# ML estimates for known or invented materials (not first-principles results)

We ran ML-HSE06 hybrid DFT on InSi4NiP2 (space group I4/mmm) and found that its predicted band-gap energy is 0.0 eV. We ran an ML model of an optimally tuned hybrid with spin-orbit coupling on Ga4ScSb5 (space group I-4m2) and found that its predicted band-gap energy is 0.8 eV. We ran ML-HSE06 hybrid DFT on CaBePt3W2N7 (space group P4mm) and found that its predicted band-gap energy is 0.0 eV. We ran ML-HSE06 hybrid DFT on MgCaAsF (space group P4/nmm) and found that its predicted band-gap energy is 2.2 eV. When K2PdBr5 (space group Cmcm) is calculated with ML-HSE06 hybrid DFT, the predicted band-gap energy is 0.1 eV. We ran ML-HSE06 hybrid DFT on K4SiO4 (potassium orthosilicate) (space group P-1) and found that its predicted band-gap energy is 4.7 eV. When Ca24CrRu5O36 (space group P-3) is calculated with ML-HSE06 hybrid DFT, the predicted band-gap energy is 1.2 eV. We ran ML-HSE06 hybrid DFT on MnGa2TeO8 (space group Cmmm) and found that its predicted band-gap energy is 2.8 eV. We ran ML-HSE06 hybrid DFT on ScCoNiGe (space group F-43m) and found that its predicted band-gap energy is 0.0 eV. We ran ML-HSE06 hybrid DFT on K2BeSiSe4 (space group Fddd) and found that its predicted band-gap energy is 3.4 eV. When Ga3Ni3W2O16 (space group P2_1/m) is calculated with ML-HSE06 hybrid DFT, the predicted band-gap energy is 1.2 eV. When C16H18Cl2O2Sn (space group P-1) is calculated with ML-HSE06 hybrid DFT, the predicted band-gap energy is 4.0 eV. We ran ML-HSEsol on Tl2SCl4 (space group P4/mmm) and found that its predicted band-gap energy is 2.7 eV. When Na3RhO4 (space group P2/c) is calculated with ML-HSE06 hybrid DFT, the predicted band-gap energy is 1.6 eV. We ran ML-HSE06 hybrid DFT on Y3GaTe3O3 (space group P21/m) and found that its predicted band-gap energy is 1.3 eV. We ran ML-HSE06 hybrid DFT on RbRaAs (space group P6_3/mmc) and found that its predicted band-gap energy is 0.9 eV. When NaZnAsSe4 (space group I-4) is calculated with ML-HSEsol, the predicted band-gap energy is 2.2 eV. We ran ML-HSE06+D3 on Rb10As2S3 (space group P4/mmm) and found that its predicted band-gap energy is 0.8 eV. When AgYHfO4 (space group Pm) is calculated with ML-HSE06 hybrid DFT, the predicted band-gap energy is 3.7 eV. We ran ML-HSE06 hybrid DFT on La4Al4Pt6Si12O13 (space group Immm) and found that its predicted band-gap energy is 0.5 eV. When Ba2PbO4 (barium orthoplumbate) (space group Pbam) is calculated with ML-DD-r2SCANH with spin-orbit coupling, the predicted band-gap energy is 3.1 eV. We ran ML-HSE06 hybrid DFT on MoIn31Bi16P16 (space group C2) and found that its predicted band-gap energy is 0.2 eV. We ran ML-HSE06+D3 on Cd3Hg(SH)SeS2I (space group P2_1/m) and found that its predicted band-gap energy is 2.1 eV. We ran ML-HSE06 hybrid DFT on Rb3Ba2As4S12 (space group C2/m) and found that its predicted band-gap energy is 2.2 eV. We ran ML-HSE06 hybrid DFT on C10H8O4N6 (space group P-1) and found that its predicted band-gap energy is 3.3 eV. We ran an ML model of an optimally tuned hybrid with spin-orbit coupling on C7H7BN2O (space group P2_1/c) and found that its predicted band-gap energy is 5.3 eV. When NaSrRu2O8 (space group I-4) is calculated with ML-HSE06 hybrid DFT, the predicted band-gap energy is 0.9 eV. When MoTlAsS (space group R3m) is calculated with ML-HSE06 hybrid DFT, the predicted band-gap energy is 0.2 eV. When Rb6SnB4PbO12 (space group P21/c) is calculated with ML-HSE06 hybrid DFT, the predicted band-gap energy is 4.6 eV. We ran ML-HSE06 hybrid DFT on Nb3V8Au (space group P3m1) and found that its predicted band-gap energy is 0.0 eV. We ran ML-GW (G₀W₀@r2SCAN) on Pr3ScO3N2 (space group Pc) (remark: 4f levels left out) and found that its predicted band-gap energy is 2.5 eV. We ran ML-GW (G₀W₀@r2SCAN) on ZrH5PO3N2 (space group P-1) and found that its predicted band-gap energy is 6.9 eV.